Approximate values from a learned model for real and hypothetical materials.

non-crystalline Si0.74Zr0.26OxNy (N/(N+O) = 0.52) was studied in ML-r²SCAN with HSE06's shift (remark: a learned potential made the glass; this method failed a lab check), where its estimated Tauc band gap equals 3.71 eV. AlCa (C2/m) was studied in ML-DFT-r2SCAN (remark: without LO-TO splitting), where its highest optical phonon frequency at Γ equals 317 cm-1. Within ML-r²SCAN+rVV10 with HSE06 band edges, P3121 Te(10-10) on R3m KBrO3(11-20) is found to have a ΔE_v (Te relative to KBrO3) of 2.67 eV. Ba3Sb4Zn4 (C2/m) was studied in ML-r²SCAN+rVV10, where its modulus of rigidity equals 26.5 GPa.